Estimates from a network trained on simulations for known or invented materials (not simulated directly):

## copper zinc molybdenum oxide CuZnMoO₅ (C2/m, no. 12)
ML-HSE06 results
index of refraction (n): 1.93

## Li4CrPaO6 (C2)
ML-PBEsol+U results
index of refraction (n): 2.08

## strontium beryllium nitride Sr₂BeN₂ (P4₂mc, no. 105)
ML-r2SCAN results
index of refraction (n): 2.24

## Mg₂CdGe₃As₃P₃ (I2₁2₁2₁, no. 24)
ML-r²SCAN and r²SCAN+rVV10 results
index of refraction (n): 3.15

## NaNO3 (R3m)
ML-r²SCANh, of the electrons alone, at long wavelengths results
index of refraction (n): 1.450

## Be₄Si₂O₇(OH)₂ (Cmc2₁, no. 36)
ML-HSE06 results
index of refraction (n): 1.586

## Li3P (P63/mmc)
ML-r2SCAN results
index of refraction (n): 2.49

## cesium zinc chloride Cs₂ZnCl₄ (Pm3̄m, no. 221)
ML-HSE06 results
index of refraction (n): 1.645

## aluminum tin oxide Al₂Sn₂O₇ (C2/c, no. 15)
ML-HSE06, of the electrons alone, at long wavelengths results
index of refraction (n): 1.76

## K₂La₂TeSO₂ (Imma, no. 74)
ML-HSE06 results
index of refraction (n): 2.07

## Ba₃CoP₂CN₃ (P6₃/m, no. 176)
ML-HSE06 results
index of refraction (n): 2.60

## Sr₂AgSbO₆ (P2₁/c, no. 14)
ML-HSE06 results
index of refraction (n): 2.16

## nickel yttrium oxide NiY₂O₄ (Imma, no. 74)
ML-PBEsol+U results
index of refraction (n): 2.12

## tin yttrium tungsten oxide Sn₂YWO₆ (P1, no. 1)
ML-r²SCAN+U and HSE06 results
index of refraction (n): 2.32

## Rb₃CuSiS₇ (P6₃, no. 173)
ML-r²SCAN and HSE06 results
index of refraction (n): 1.94

## NaTbP₂S₆ (P1̄, no. 2)
ML-r²SCAN and r²SCAN+rVV10 results
index of refraction (n): 2.25

## barium titanium oxide Ba₄Ti₃O₁₀ (I4/mmm, no. 139)
ML-r²SCAN, of the electrons alone, at long wavelengths results
index of refraction (n): 2.33

## barium yttrium oxide Ba₃Y₄O₉ (R32, no. 155)
ML-HSE06 results
index of refraction (n): 1.92

## CaGe₂S₅ (C2/c, no. 15)
ML-r²SCANh, of the electrons alone, at long wavelengths results
index of refraction (n): 2.26

## MgB2O4 (Imma)
ML-r²SCAN+U and HSE06 results
index of refraction (n): 1.68

## CsNa2BN2 (I4/mmm)
ML-r2SCAN results
index of refraction (n): 1.83

## tantalum niobium bismuth oxide Ta₉Nb₃Bi₄O₃₆ (P1̄, no. 2)
ML-r²SCAN and HSE06 results
index of refraction (n): 2.25

## Bi8TeSe8S3 (P2)
ML-HSE06 results
index of refraction (n): 3.83

## potassium lithium gadolinium nitride KLi₂GdN₂ (I4/mmm, no. 139)
ML-HSE06 results
index of refraction (n): 2.21

## strontium mercury titanium sulfide Sr₂HgTiS₅ (Cmc2₁, no. 36)
ML-HSE06 results
index of refraction (n): 2.63

## strontium zinc molybdenum oxide Sr₂ZnMoO₆ (P2₁/c, no. 14)
ML-HSE06 results
index of refraction (n): 2.12

## Ho₄Nb₃Sb₉O₃₆ (I4₁/a, no. 88)
ML-r2SCAN results
index of refraction (n): 2.07

## cadmium tin oxide Cd₃Sn₂O₇ (P4₂/mmc, no. 131)
ML-r2SCAN results
index of refraction (n): 2.15

## Cs3GaAs2 (Ibam)
ML-HSE06 results
index of refraction (n): 2.52

## MgMn6O12 (Cc)
ML-r²SCAN, of the electrons alone, at long wavelengths results
index of refraction (n): 2.50

## CdSc2O4 (Fd-3m)
ML-HSE06 results
index of refraction (n): 1.98

## silver indium chromium sulfide AgInCr₄S₈ (R3, no. 146)
ML-r²SCAN and PBEsol+U results
index of refraction (n): 3.42